{"formula": "ZnSe2", "sg": "Pa-3", "xc": "ML-r2SCAN meta-GGA", "remark": "without LO-TO splitting", "top zone-centre optical mode [cm^-1]": 266}
{"formula": "mercury aluminum telluride (HgAl2Te4)", "sg": "Pmm2", "case": "(021) face", "xc": "ML-r2SCAN+rVV10", "surface energy per unit area [J/m2]": 0.44}
{"formula": "YTaO4 (yttrium tantalate)", "sg": "Cmc2_1", "xc": "ML-r2SCAN meta-GGA", "bulk modulus B0 [GPa]": 149}
{"formula": "Sc3Ga intermetallic", "sg": "I-4", "case": "(001) face", "xc": "ML-r2SCAN meta-GGA", "surface energy per unit area [J/m2]": 1.36}
{"formula": "ML MoTe2 in contact with TiSe2", "xc": "ML-r2SCAN+rVV10 with HSE06 band edges", "remark": "this method failed a lab check", "n-type SBH [eV]": 1.38}
{"formula": "C16H17ClB4OCa", "sg": "P-1", "xc": "ML-r2SCAN+rVV10", "hole eff. mass [m_e]": 9.2}
{"formula": "Si0.0625Ge0.9375/Ge on Ge(110)", "xc": "ML-HSE06 with spin–orbit coupling", "remark": "this method failed a lab check", "Ec(second layer) - Ec(first layer) [eV]": 0.01}
{"formula": "Ni(111)/V-ended VB2(0001) (aluminium diboride structure) stack", "xc": "ML-r2SCAN+rVV10", "remark": "this method failed a lab check", "work of separation [J/m2]": 5.49}
{"formula": "Er7In9O24", "sg": "R-3", "xc": "ML-r2SCAN meta-GGA", "me* [m_e]": 0.36}
{"formula": "CuTe/AlGaN2(0001)", "xc": "ML-r2SCAN meta-GGA", "interfacial energy [J/m2]": 1.46}
{"formula": "SiTiHfOxNy glass (Si:Ti:Hf = 60:21:19, O:N = 69:31)", "xc": "ML-r2SCAN+rVV10", "remark": "a learned potential made the glass", "E_form [eV per atom]": -2.52}
{"formula": "ZrW2B4", "sg": "Immm", "xc": "ML-r2SCAN meta-GGA", "heat of formation [eV per atom]": -0.63}